Task: estimate the ML-r2SCAN result for CsNaGeF6 (Pbcm, No. 57).
Answer: static dielectric constant ε0 5.64

Q: What does ML-HSE06 give for the (001) surface of TiP2Se6 (Fdd2) (from the bulk band edges)?
A: The ionisation energy is 6.29 eV.

Task: estimate the ML-r2SCAN result for a (10-1)-oriented Ni2Pd5Cu4Au surface (P2_1/m, No. 11).
Answer: surface energy σ 1.61 J m-2

Task: estimate the ML-r2SCAN+U result for Cu8Hf7SnF48 (I4/mmm, No. 139).
Answer: E_f -3.13 eV per atom

Q: What does ML-r2SCAN give for ordered Ba0.25Ca0.75S (P4/mmm, No. 123)?
A: The B0 is 55 GPa.

Q: What does ML-HSE06 give for interstitial Ge in Na2GeSe3 (Cc, No. 9) (remark: further charges may be stable)?
A: The (-/0) thermodynamic transition level above the valence band edge is 1.89 eV.

Task: estimate the ML-r2SCAN result for amorphous 66.7Y2O3-18.3SiO2-15HfO2 (mol%) (remark: a learned potential made the glass).
Answer: εs 17.3

Task: estimate the ML-r2SCAN and r2SCAN+rVV10 result for Sr14Sn3As12 (R3).
Answer: static dielectric constant ε0 19.3